Learned estimates of DFT results for possibly hypothetical materials:

monoclinic SrIn₂Sn₃Pt₂Cl (No. 11)
functional: ML-DFT-PBEsol
predicted band gap E_g: 0.00 eV

AlPd4 (Fm-3m)
functional: ML-DFT (r2SCAN)
predicted band gap E_g: 0.00 eV

Y5Al8Fe4CoRh3 (R-3m)
functional: ML-DFT (r2SCAN)
predicted band gap E_g: 0.00 eV

BaCaW4O14 (C2)
functional: ML-DFT (r2SCAN)
predicted band gap E_g: 3.61 eV

Th3P2As2 (I213)
functional: ML-DFT (r2SCAN)
predicted band gap E_g: 0.45 eV

orthorhombic HfRuRhZn (No. 47)
functional: ML-DFT (r2SCAN)
predicted band gap E_g: 0.00 eV

monoclinic YZr₁₂Ta₂N₁₂ (No. 5)
functional: ML-r²SCAN+rVV10
predicted band gap E_g: 0.00 eV

Be3Sb2 (P-3m1)
functional: ML-DFT (r2SCAN)
predicted band gap E_g: 0.00 eV

monoclinic NaCsPbO₃ (No. 15)
functional: ML-DFT (r2SCAN)
predicted band gap E_g: 1.73 eV

Mg3FeCu2Pd5Rh2 (I-4)
functional: ML-DFT (r2SCAN)
predicted band gap E_g: 0.00 eV

rhombohedral VCrO₂ (No. 166)
functional: ML-r²SCAN+U
predicted band gap E_g: 0.00 eV

triclinic C₅H₁₀BrK₃O (No. 2)
functional: ML-r²SCAN+rVV10
predicted band gap E_g: 5.01 eV

tetragonal Ca₈Ga₈NiPd₇ (No. 139)
functional: ML-DFT (r2SCAN)
predicted band gap E_g: 0.00 eV

tetragonal CaIr₂Se₅ (No. 129)
functional: ML-DFT (r2SCAN)
predicted band gap E_g: 0.00 eV

monoclinic RbTlTe₅ (No. 8)
functional: ML-r²SCAN+rVV10
predicted band gap E_g: 0.42 eV

Ti2Zn2Ru2Pt6Rh5 (F-43m)
functional: ML-DFT (r2SCAN)
predicted band gap E_g: 0.00 eV

monoclinic H₉C₁₄N₂ClOF₆ (No. 4)
functional: ML-r²SCAN+rVV10
predicted band gap E_g: 3.58 eV

hexagonal TlPa₃S₈ (No. 194)
functional: ML-r²SCAN+rVV10
predicted band gap E_g: 1.05 eV

hexagonal Y₃Mn₂IrIn₃ (No. 189)
functional: ML-DFT (r2SCAN)
predicted band gap E_g: 0.00 eV

tetragonal Sr₂CdIn₃Te₂Pd₆ (No. 85)
functional: ML-r²SCAN+rVV10
predicted band gap E_g: 0.00 eV

tetragonal B₃Ta₂O₇ (No. 139)
functional: ML-TASK
predicted band gap E_g: 0.00 eV

rhombohedral Tb₆Zr₃Al₃Ir₂ (No. 166)
functional: ML-DFT (r2SCAN)
remark: 4f levels left out
predicted band gap E_g: 0.00 eV

ScMg3W6B8 (R-3m)
functional: ML-DFT-PBEsol
predicted band gap E_g: 0.00 eV

rhombohedral La₂CF (No. 160)
functional: ML-DFT (r2SCAN)
predicted band gap E_g: 0.00 eV